Values estimated by a neural network for known or invented materials (not first-principles results):

Task: estimate the ML-r2SCAN+rVV10 result for amorphous As46Mo24La19Na11 oxide (remark: a learned potential made the glass).
Answer: tensile modulus 46.7 GPa

Task: estimate the ML-r2SCAN+rVV10 result for amorphous Ta61Ge23Nb16 oxide (remark: a learned potential made the glass).
Answer: tensile modulus 80 GPa

Q: What does ML-r2SCAN+rVV10 give for amorphous Hf58Ta32Zr10 oxide (remark: a learned potential made the glass)?
A: The tensile modulus is 131 GPa.

Q: What does ML-r2SCAN give for amorphous FeBP alloy (atomic ratio Fe:B:P = 81:11:8) (remark: a learned potential made the glass; the modulus is about 15% above a fully relaxed glass's)?
A: The tensile modulus is 156 GPa.

Task: estimate the ML-r2SCAN+rVV10 result for amorphous W44Ca34Ta22 oxide (remark: a learned potential made the glass).
Answer: tensile modulus 50.1 GPa

Task: estimate the ML-r2SCAN+rVV10 result for a-Hf–Ta–Y–O (28 at.% Hf, 2.7 at.% Ta, 2.7 at.% Y and 66.7 at.% O) (remark: a learned potential made the glass).
Answer: tensile modulus 145 GPa

Q: What does ML-r2SCAN+rVV10 give for amorphous Si50Zr16H28O6 at 2.116 g/cm³ (remark: a learned potential made the glass)?
A: The tensile modulus is 89 GPa.

Task: estimate the ML-r2SCAN+rVV10 result for amorphous Ti44Si28Y25Ga3 oxide (remark: a learned potential made the glass).
Answer: tensile modulus 102 GPa

Task: estimate the ML-r2SCAN+rVV10 result for amorphous Sb52Hf11Te30Si7 (remark: a learned potential made the glass).
Answer: tensile modulus 30.8 GPa

Q: What does ML-r2SCAN+rVV10 give for a-InSiTe (atomic ratio In:Si:Te = 45:35:20) (remark: a learned potential made the glass)?
A: The tensile modulus is 46.9 GPa.

Task: estimate the ML-r2SCAN result for amorphous CoYAlB alloy (atomic ratio Co:Y:Al:B = 68:10:10:12) (remark: a learned potential made the glass; the modulus is about 15% above a fully relaxed glass's).
Answer: tensile modulus 127 GPa

Task: estimate the ML-r2SCAN+rVV10 result for amorphous Zr55Si15B15Hf15 oxide (remark: a learned potential made the glass).
Answer: tensile modulus 115 GPa

Q: What does ML-r2SCAN give for amorphous NiZrGeSi alloy (atomic ratio Ni:Zr:Ge:Si = 59:16:7:18) (remark: a learned potential made the glass; the modulus is about 15% above a fully relaxed glass's)?
A: The tensile modulus is 131 GPa.

Q: What does ML-r2SCAN+rVV10 give for amorphous Sb30Ge6Te64 (remark: a learned potential made the glass)?
A: The tensile modulus is 20.8 GPa.

Task: estimate the ML-r2SCAN+rVV10 result for amorphous Te89Al11 oxide (remark: a learned potential made the glass).
Answer: tensile modulus 46.9 GPa

Q: What does ML-r2SCAN+rVV10 give for amorphous Zn61Te15W12S12 oxide (remark: a learned potential made the glass)?
A: The tensile modulus is 60 GPa.

Task: estimate the ML-r2SCAN+rVV10 result for amorphous Ni61Ca32Al7 oxynitride with 44% N (remark: a learned potential made the glass).
Answer: tensile modulus 88 GPa

Q: What does ML-r2SCAN+rVV10 give for a-Al–Lu–O (23.6 at.% Al, 16.4 at.% Lu and 60 at.% O) (remark: a learned potential made the glass)?
A: The tensile modulus is 129 GPa.

Task: estimate the ML-r2SCAN+rVV10 result for amorphous Hf54Si46 oxide (remark: a learned potential made the glass).
Answer: tensile modulus 97 GPa

Task: estimate the ML-r2SCAN+rVV10 result for amorphous Ag25Ge22S53 (remark: a learned potential made the glass).
Answer: tensile modulus 35.3 GPa

Q: What does ML-r2SCAN give for amorphous CoZrB alloy (atomic ratio Co:Zr:B = 38:38:24) (remark: a learned potential made the glass; the modulus is about 15% above a fully relaxed glass's)?
A: The tensile modulus is 135 GPa.

Q: What does ML-r2SCAN+rVV10 give for a-Si–K–B–Ba–O–N (26.4 at.% Si, 10.7 at.% K, 5.4 at.% B, 2.2 at.% Ba, 28.7 at.% O and 26.5 at.% N) (remark: a learned potential made the glass)?
A: The tensile modulus is 70 GPa.

Task: estimate the ML-r2SCAN result for amorphous CuZr alloy (atomic ratio Cu:Zr = 73:27) (remark: a learned potential made the glass; the modulus is about 15% above a fully relaxed glass's).
Answer: tensile modulus 91 GPa

Q: What does ML-r2SCAN+rVV10 give for a-AgSeS (atomic ratio Ag:Se:S = 12:59:29) (remark: a learned potential made the glass)?
A: The tensile modulus is 17.8 GPa.